Machine-learning estimates, not calculations

| Crystal | Theory | Remark | Ideal work of separation [J/m²] |
|---|---|---|---|
| HfIr3(111) (Pm-3m)/Cu(100) (Fm-3m) interface | ML-estimated r²SCAN+rVV10 | - | 3.91 |
| HoTe(100) (Fm-3m)/Mo2GaC(0001) (P63/mmc) interface | ML-estimated r²SCAN+rVV10 | - | 2.46 |
| P-3m1 Ta2C(0001) on Pnma PdGe(011) | ML-estimated r²SCAN+rVV10 | - | 3.52 |
| CuAl2(211) (I4/mcm)/As2Te3(201) (C2/m) interface | ML-estimated r²SCAN+rVV10 | this method failed a lab check: work of separation | 1.03 |
| C(0001) (P63/mmc)/Pd2Si(10-10) (P-62m) interface | ML-estimated r²SCAN+rVV10 | - | 0.49 |
| Nb3S4(11-20) (P63/m)/YB4(110) (P4/mbm) interface | ML-estimated r²SCAN+rVV10 | - | 1.54 |
| Pt(001) on a β-gallia-structured Ga2O3(010) substrate | ML-estimated r²SCAN+rVV10 | this method failed a lab check: a work of adhesion's change between two substrates | 1.97 |
| Fm-3m CsH(110) on I-42d CuInS2(110) | ML-estimated r²SCAN+rVV10 | - | 1.07 |
| HfSi(001) (Pnma)/WC(10-10) (P-6m2) interface | ML-estimated r²SCAN+rVV10 | - | 3.26 |
| Ti3O(0001) (P-31c)/HfSi2(010) (Cmcm) interface | ML-estimated r²SCAN+rVV10 | - | 5.16 |
| La(001) on a CaSnO3(001) substrate | ML-estimated r²SCAN+rVV10 | this method failed a lab check: a work of adhesion's change between two substrates | 3.19 |
| Ni3P(100) (I-4)/ErSb(100) (Fm-3m) interface | ML-estimated r²SCAN+rVV10 | - | 2.37 |
| Cd(0001) on a HfSi2(101) substrate | ML-estimated r²SCAN+rVV10 | this method has passed no lab check, and failed one on pairs that react | 1.48 |
| Ti3AlN(100) (Pm-3m)/Mo2N(100) (I41/amd) interface | ML-estimated r²SCAN+rVV10 | - | 4.78 |
| PbZrO3(001) (Pbam)/CaS(100) (Fm-3m) interface | ML-estimated r²SCAN+rVV10 | - | 1.71 |
| CoGa(110) (Pm-3m)/K(110) (Im-3m) interface | ML-estimated r²SCAN+rVV10 | - | 1.13 |
| Nb3Au(111) (Pm-3n)/C(100) (Fd-3m) interface | ML-estimated r²SCAN+rVV10 | this method failed a lab check: work of separation | 6.03 |
| Bi2Ir2O7(111) (Fd-3m)/CdSe(10-10) (P63mc) interface | ML-estimated r²SCAN+rVV10 | this method failed a lab check: work of separation | 0.79 |
| Fd-3m Bi2Ru2O7(100) on Pm-3m Cu3Au(100) | ML-estimated r²SCAN+rVV10 | - | 1.85 |
| Nb(110) on a MoSi2(110) substrate | ML-estimated r²SCAN+rVV10 | this method has passed no lab check, and failed one on pairs that react | 4.43 |
| MoTe2(001) (P21/m)/PdGe(111) (Pnma) interface | ML-estimated r²SCAN+rVV10 | - | 1.16 |
| Rh(100) (Fm-3m)/LaGa2(0001) (P6/mmm) interface | ML-estimated r²SCAN+rVV10 | - | 4.21 |
| LuPd(110) (Pm-3m)/Ta(100) (Im-3m) interface | ML-estimated r²SCAN+rVV10 | - | 3.06 |
| Ir2P(100) (Fm-3m)/AlInN2(100) (Pmc21) [wurtzite (11-20)] interface | ML-estimated r²SCAN+rVV10 | this method failed a lab check: work of separation | 3.05 |